Surrogate-model predictions

Within surrogate hybrid DFT (HSE06), a complex of P at the Al position and Si at the Al position in w-AlN is found to have a binding energy (positive if they attract) (Fermi level at the valence band's top) of -1.13 eV. Within ML-predicted hybrid DFT (HSE06), a complex of substitutional Pt and interstitial Cl in Si-I is found to have a binding energy (positive if they attract) (Fermi level at the conduction band's bottom) of 1.37 eV. A complex of P at the C position and Re at the C position in 4H-CSi was studied in ML-predicted hybrid DFT (HSE06) (remark: shallow levels aren't counted), where its transition level above valence band (+1/0) equals 2.62 eV. S migration by the interstitial mechanism in ZnSe (space group F-43m) (zinc-blende, charge 0) was studied in estimated DFT (r2SCAN), where its migration barrier equals 0.65 eV. Within ML-estimated hybrid DFT (HSE06), a complex of Cd at the In position and Mg at the Zn position in GaInO4Zn (space group #10) (ordered alloy) (remark: shallow levels aren't counted) is found to have a transition level above valence band (+1/0) of 0.1 eV. P migration by the interstitial mechanism in BeO (space group P63mc) (wurtzite, charge +5) was studied in ML-DFT (r2SCAN), where its migration barrier equals 3.66 eV. A complex of Li at the La position and a La vacancy defect in A-La2O3 was studied in ML-hybrid DFT (HSE06) (remark: shallow levels aren't counted), where its transition level above valence band (-3/-5) equals 2.02 eV. A complex of interstitial K and interstitial Mn in cubic O3Y2 (space group #206) was studied in ML-predicted hybrid DFT (HSE06) (remark: shallow levels aren't counted), where its transition level below conduction band (+3/+2) equals 3.3 eV. Al on Zn's site next to Ca on Zn's site in zinc-blende ZnS (space group F-43m) was studied in ML-estimated hybrid DFT (HSE06), where its binding energy (positive if they attract) (between neutral defects) equals 0.09 eV. A complex of substitutional P and interstitial vanadium in C (space group #227) was studied in surrogate hybrid DFT (HSE06), where its binding energy (positive if they attract) (P_C(+1) + vanadium_i(+2) → P_C–vanadium_i(+3)) equals -1.71 eV. Diffusion of interstitial Bi in Ga2O3 (space group #12) (β-phase, q=+1) was studied in ML-predicted DFT (r2SCAN), where its migration barrier equals 0.82 eV. Within estimated hybrid DFT (HSE06), a complex of S at the O position and Sn at the Ge position in alpha-quartz GeO2 (space group #152) (remark: shallow levels aren't counted) is found to have a transition level above valence band (+4/+3) of 0.41 eV. Within estimated hybrid DFT (HSE06), a complex of Hf at the Zn position and interstitial C in zincite (OZn) is found to have a binding energy (positive if they attract) (between neutral defects) of 0.52 eV. Within surrogate DFT (r2SCAN), diffusion of interstitial Si in AsB (space group #216) (zinc-blende, q=+1) is found to have a migration barrier of 1.53 eV. A complex of Al at the Ca position and a F self-interstitial in α-CaF2 was studied in ML-hybrid DFT (HSE06), where its binding energy (positive if they attract) (between neutral defects) equals 7.52 eV. A complex of Ga at the O position and Sr at the Ce position in fluorite CeO2 was studied in ML-predicted hybrid DFT (HSE06) (remark: shallow levels aren't counted), where its transition level above valence band (-1/-2) equals 2.75 eV. A complex of N at the O position and Sb at the Al position in alpha-Al2O3 (space group #167) was studied in ML-estimated hybrid DFT (HSE06), where its binding energy (positive if they attract) (N_O(+3) + Sb_Al(+2) → N_O–Sb_Al(+5)) equals -1.92 eV. A complex of Mg at the Hf position and Te at the O position in monoclinic HfO2 (space group #14) was studied in ML-hybrid DFT (HSE06), where its binding energy (positive if they attract) (Mg_Hf(0) + Te_O(+4) → Mg_Hf–Te_O(+4)) equals 4.47 eV. A complex of Sc at the Ga position and Te at the N position in wurtzite GaN was studied in ML-predicted hybrid DFT (HSE06), where its binding energy (positive if they attract) (Sc_Ga(0) + Te_N(+2) → Sc_Ga–Te_N(+2)) equals 0.23 eV. A complex of interstitial H and interstitial vanadium in tetragonal rutile O2Sn was studied in ML-hybrid DFT (HSE06), where its binding energy (positive if they attract) (H_i(+1) + vanadium_i(+3) → H_i–vanadium_i(+4)) equals -0.87 eV. A complex of Y at the Ti position and interstitial Cr in tetragonal O3SrTi (space group #140) was studied in ML-predicted hybrid DFT (HSE06) (remark: shallow levels aren't counted), where its transition level above valence band (+1/0) equals 2.12 eV. Within surrogate hybrid DFT (HSE06), a complex of B at the Si position and Sc at the Si position in quartz (O2Si) (space group #154) (remark: shallow levels aren't counted) is found to have a transition level above valence band (+1/0) of 0.38 eV. A complex of Zn at the Si position and interstitial Li in N2OSi2 (space group #36) was studied in surrogate hybrid DFT (HSE06) (remark: shallow levels aren't counted), where its transition level above valence band (0/-1) equals 1.27 eV. Within estimated hybrid DFT (HSE06), Re on In's site next to Sn on In's site in bixbyite In2O3 (space group Ia-3) (remark: shallow levels aren't counted) is found to have a transition level below conduction band (+5/+4) of 1.68 eV. Within ML-estimated hybrid DFT (HSE06), a complex of Be at the Zr position and Hf at the Zr position in monoclinic O2Zr is found to have a binding energy (positive if they attract) (Be_Zr(-2) + Hf_Zr(0) → Be_Zr–Hf_Zr(-2)) of 0.08 eV. Within ML-predicted hybrid DFT (HSE06), diffusion of interstitial vanadium in AlAs (space group #216) (zinc-blende, q=0) is found to have a migration barrier of 1.49 eV. A complex of La at the Hf position and a Hf vacancy defect in HfO4Zr (space group #7) (ordered alloy) was studied in ML-hybrid DFT (HSE06), where its binding energy (positive if they attract) (Fermi level at the host's own trapped hole's level) equals 1.35 eV. A complex of B at the Ti position and a Ti vacancy defect in anatase O2Ti (space group #141) was studied in ML-hybrid DFT (HSE06) (remark: shallow levels aren't counted), where its transition level above valence band (+1/0) equals 0.92 eV. Within surrogate DFT (r2SCAN), As migration by the vacancy mechanism in Au (space group Fm-3m) (fcc, on Au's site, paired with a vacancy of Au) is found to have a migration barrier of 0.58 eV. A complex of Mn at the W position and Ta at the W position in 2H-Se2W was studied in ML-estimated hybrid DFT (HSE06), where its binding energy (positive if they attract) (Mn_W(+1) + Ta_W(-1) → Mn_W–Ta_W(0)) equals 0.36 eV. Within ML-estimated hybrid DFT (HSE06), Nb on Ga's site next to Si on Ga's site in CuAu-I ordered InGaAs2 (space group P-4m2) (an ordered alloy) is found to have a binding energy (positive if they attract) (Nb_Ga(+2) + Si_Ga(+1) → Nb_Ga–Si_Ga(+3)) of -0.52 eV. Within surrogate hybrid DFT (HSE06), interstitial H next to interstitial Li in zinc-blende GaAs (space group F-43m) is found to have a binding energy (positive if they attract) (between neutral defects) of 1.69 eV.